Q: What does ML-HSE give for the (101̄) face of monoclinic AgPdF₄ in C2/c (from the bulk band edges)?
A: The VBM depth below vacuum is 8.11 eV.

Q: What does ML-r²SCAN give for the (010) face of monoclinic MnSbS in P2₁/c (from the bulk band edges)?
A: The VBM depth below vacuum is 4.91 eV.

Task: estimate the ML-HSE result for the (105) face of tetragonal Cd₃Al₂O₆ in I4/mmm (from the bulk band edges).
Answer: VBM depth below vacuum 6.35 eV

Q: What does ML-HSE give for the (20-1) surface of GeSe2 in C2/c (from the bulk band edges)?
A: The VBM depth below vacuum is 6.13 eV.

Task: estimate the ML-HSE result for the (001) surface of FrSO3F in P21/c (from the bulk band edges).
Answer: VBM depth below vacuum 8.03 eV

Task: estimate the ML-r²SCAN result for the (210) face of orthorhombic SrGa₄S₇ in Pmn2₁ (from the bulk band edges).
Answer: VBM depth below vacuum 6.54 eV

Task: estimate the ML-HSE result for the (001) face of monoclinic W₃TeSe₅ in Cm (from the bulk band edges).
Answer: VBM depth below vacuum 5.09 eV

Q: What does ML-HSE give for the (510) face of orthorhombic Sr₂Ti₃ZnO₉ in C222₁ (from the bulk band edges)?
A: The VBM depth below vacuum is 7.07 eV.

Q: What does ML-r²SCAN give for the (010) face of alpha-LaB₃O₆ (from the bulk band edges)?
A: The VBM depth below vacuum is 7.33 eV.

Q: What does ML-r²SCAN give for the (010) face of monoclinic Cr₂Ni₃SO₁₂ in Pc (from the bulk band edges)?
A: The VBM depth below vacuum is 7.47 eV.

Task: estimate the ML-HSE result for the (010) face of monoclinic C₁₄H₁₆N₂O₄ in Pc (from the bulk band edges).
Answer: VBM depth below vacuum 6.08 eV

Q: What does ML-r2SCAN+U give for the (111) surface of Li6Co2O7 in P-1 (from the bulk band edges)?
A: The VBM depth below vacuum is 4.99 eV.